{"compound": "Ag2PSe3", "space_group": "P212121", "system": "(011) surface", "method": "ML-DFT (r2SCAN)", "E_vac − E_VBM [eV]": 5.41}
{"compound": "BaHgSnTe4", "space_group": "Ama2", "system": "(110) surface", "method": "ML-r²SCAN+rVV10", "E_vac − E_VBM [eV]": 5.55}
{"compound": "SrYAgSe3", "space_group": "#63", "system": "(011) slab", "method": "ML-r²SCAN+rVV10", "E_vac − E_VBM [eV]": 5.30}
{"compound": "Cs2LiScF6", "space_group": "#225", "system": "(110) slab", "method": "ML-DFT (r2SCAN)", "E_vac − E_VBM [eV]": 8.16}
{"compound": "MgNiZrO4", "space_group": "#91", "system": "(100) slab", "method": "ML-r²SCAN+U", "E_vac − E_VBM [eV]": 5.65}
{"compound": "CsBePO4", "space_group": "Pna21", "system": "(100) surface", "method": "ML-DFT (r2SCAN)", "E_vac − E_VBM [eV]": 5.77}
{"compound": "SnOClF", "space_group": "#160", "system": "(11-20) slab", "method": "ML-r²SCAN+rVV10", "E_vac − E_VBM [eV]": 8.55}
{"compound": "Rb2YSbS4", "space_group": "#166", "system": "(01-18) slab", "method": "ML-rev-vdW-DF2", "E_vac − E_VBM [eV]": 4.03}
{"compound": "RaVS3", "space_group": "#36", "system": "(010) slab", "method": "ML-r²SCAN+rVV10", "E_vac − E_VBM [eV]": 3.71}
{"compound": "Sc2HfSnSe6", "space_group": "#5", "system": "(11-2) slab", "method": "ML-r²SCAN+rVV10", "E_vac − E_VBM [eV]": 5.41}
{"compound": "Ca3W2O8(OH)2", "space_group": "#2", "system": "(12-1) slab", "method": "ML-r²SCAN+U", "E_vac − E_VBM [eV]": 7.12}
{"compound": "Zn3Al2Se6", "space_group": "#5", "system": "(310) slab", "method": "ML-r²SCAN+rVV10", "E_vac − E_VBM [eV]": 6.04}
{"compound": "Sn2IrH5", "space_group": "#129", "system": "(101) slab", "method": "ML-DFT (r2SCAN)", "E_vac − E_VBM [eV]": 4.66}
{"compound": "MgLu6As4Se4", "space_group": "F-43m", "system": "(110) surface", "method": "ML-r²SCAN+rVV10", "E_vac − E_VBM [eV]": 4.70}
{"compound": "Mg5ZrTi4O15", "space_group": "#166", "system": "(01-12) slab", "method": "ML-DFT (r2SCAN)", "E_vac − E_VBM [eV]": 6.57}
{"compound": "K2BaNpO5", "space_group": "#71", "system": "(103) slab", "method": "ML-DFT (r2SCAN)", "E_vac − E_VBM [eV]": 3.26}
{"compound": "SrLa5W2O12F5", "space_group": "Pm", "system": "(12-1) surface", "method": "ML-r²SCAN+rVV10", "E_vac − E_VBM [eV]": 6.18}
{"compound": "VO[BO2Cl(OH)]", "space_group": "#2", "system": "(011) slab", "method": "ML-r²SCAN+U+rVV10", "E_vac − E_VBM [eV]": 7.88}
{"compound": "Ca3SbP", "space_group": "P3m1", "system": "(11-20) surface", "method": "ML-r²SCAN+rVV10", "E_vac − E_VBM [eV]": 3.25}
{"compound": "CaIn2TiN4", "space_group": "#166", "system": "(01-12) slab", "method": "ML-DFT (r2SCAN)", "E_vac − E_VBM [eV]": 3.90}
{"compound": "SiHgGeO5", "space_group": "#73", "system": "(111) slab", "method": "ML-r²SCAN+rVV10", "E_vac − E_VBM [eV]": 7.13}
{"compound": "Cs3GaO3", "space_group": "#30", "system": "(102) slab", "method": "ML-DFT (r2SCAN)", "E_vac − E_VBM [eV]": 2.34}
{"compound": "LiSrBiS3", "space_group": "#11", "system": "(001) slab", "method": "ML-DFT (r2SCAN)", "E_vac − E_VBM [eV]": 5.31}
{"compound": "LaMoO4", "space_group": "#14", "system": "(21-1) slab", "method": "ML-DFT (r2SCAN)", "E_vac − E_VBM [eV]": 4.32}
{"compound": "Ra2ScAuO4", "space_group": "#123", "system": "(110) slab", "method": "ML-DFT (r2SCAN)", "E_vac − E_VBM [eV]": 4.84}
{"compound": "BeGeAs2", "space_group": "#4", "system": "(001) slab", "method": "ML-DFT (r2SCAN)", "E_vac − E_VBM [eV]": 5.25}
{"compound": "SrSi2O6", "space_group": "#63", "system": "(110) slab", "method": "ML-DFT (r2SCAN)", "E_vac − E_VBM [eV]": 6.08}
{"compound": "Na2Ga3NbO8", "space_group": "#166", "system": "(01-12) slab", "method": "ML-DFT (r2SCAN)", "E_vac − E_VBM [eV]": 5.88}
{"compound": "BaCdSn2O6", "space_group": "#2", "system": "(001) slab", "method": "ML-DFT (r2SCAN)", "E_vac − E_VBM [eV]": 4.51}
{"compound": "Mg3HfO5", "space_group": "#31", "system": "(120) slab", "method": "ML-DFT (r2SCAN)", "E_vac − E_VBM [eV]": 5.60}
{"compound": "distrontium divanadate (Sr2V2O7)", "space_group": "#2", "system": "(010) slab", "method": "ML-DFT (r2SCAN)", "E_vac − E_VBM [eV]": 7.13}
{"compound": "La2ThGeON4", "space_group": "#140", "system": "(112) slab", "method": "ML-DFT (r2SCAN)", "E_vac − E_VBM [eV]": 4.20}